Estimates for ideal, clean interfaces

surrogate r2SCAN+rVV10 gives a film of cubic TmMg (100) on hexagonal Mg (0001) a W$_{sep}$ of 1.71 J/m2.
surrogate r2SCAN+rVV10 predicts that a film of face-centered cubic Pt (111) on NaCl-type LiI (100) (remark: this method failed a lab check: work of separation) has a W$_{sep}$ of 0.89 J/m2.
surrogate r2SCAN+rVV10 gives a Be (0001) coating on calcium hexaboride-type LaB$_{6}$ (111) (remark: this method has passed no lab check, and failed one on pairs that react) a W$_{sep}$ of 2.16 J/m2.
surrogate r2SCAN+rVV10 gives C2/m Pt3Si(10-1) on R3m BaTiO3(11-20) (remark: this method failed a lab check: work of separation) a W$_{sep}$ of 1.42 J/m2.
surrogate r2SCAN+rVV10 gives a film of tetragonal Mo$_{2}$N (100) on hexagonal Tm (10$\bar{1}$0) a W$_{sep}$ of 3.41 J/m2.
surrogate r2SCAN+rVV10 gives an Al$_{3}$Sc (111) coating on rhombohedral trifluoride-type AlF$_{3}$ (10$\bar{1}$0) (remark: this method failed a lab check: a work of adhesion's change between two substrates) a W$_{sep}$ of 0.83 J/m2.
surrogate r2SCAN+rVV10 predicts that a film of full-Heusler Co$_{2}$FeSi (111) on orthorhombic Al$_{2}$TiO$_{5}$ (010) (remark: this method failed a lab check: work of separation) has a W$_{sep}$ of 1.32 J/m2.
surrogate r2SCAN+rVV10 predicts that a film of B1 LuN (100) on monoclinic TaON (100) has a W$_{sep}$ of 1.45 J/m2.